SmMnCuSb<sub>3</sub>Pd [P3m1] | ML-DFT (PBEsol) | room-temperature resistivity 41 μΩ·cm
Cr<sub>2</sub>AsP [P6<sub>3</sub>/mmc] | ML-DFT (PBEsol) | room-temperature resistivity 58 μΩ·cm
TbSi2Ti2 [P4/nmm] | ML-DFT (r2SCAN) | room-temperature resistivity 52 μΩ·cm
MnCoGe [Pnma] | ML-DFT (PBEsol) | room-temperature resistivity 37 μΩ·cm
Mg<sub>2</sub>CaAl [Fm-3m] | ML-DFT (r2SCAN) | room-temperature resistivity 11 μΩ·cm
MnAlCr<sub>5</sub>Sb<sub>4</sub>Te<sub>5</sub> [Cm] | ML-PBEsol with spin–orbit coupling | room-temperature resistivity 87 μΩ·cm
Fe<sub>6</sub>GeGa [P4/mmm] | ML-DFT (PBEsol) | room-temperature resistivity 20 μΩ·cm
Cd<sub>4</sub>Co<sub>4</sub>SbP<sub>3</sub> [C2/m] | ML-DFT (r2SCAN) | room-temperature resistivity 39 μΩ·cm
MnFeSi [Pnma] | ML-DFT (PBEsol) | room-temperature resistivity 59 μΩ·cm
ScNi<sub>2</sub>Mn<sub>3</sub> [P6/mmm] | ML-DFT (r2SCAN) | room-temperature resistivity 33 μΩ·cm
SrCa<sub>2</sub>Ge [Cmcm] | ML-DFT (PBEsol) | room-temperature resistivity 74 μΩ·cm
Hf<sub>12</sub>Sc<sub>2</sub>Co<sub>3</sub>N<sub>10</sub> [Pbcn] | ML-DFT (r2SCAN) | room-temperature resistivity 74 μΩ·cm
HfTiGe<sub>4</sub> [P3m1] | ML-DFT (r2SCAN) | room-temperature resistivity 28 μΩ·cm
Mg<sub>7</sub>Ti<sub>8</sub>BeAlSi<sub>7</sub> [I4/mmm] | ML-DFT (r2SCAN) | room-temperature resistivity 44 μΩ·cm
Mg<sub>5</sub>Pd<sub>6</sub>Al [Immm] | ML-DFT (r2SCAN) | room-temperature resistivity 6 μΩ·cm
SmErNi2Sn4Ir2 [I4/mmm] | ML-DFT (r2SCAN) | room-temperature resistivity 34 μΩ·cm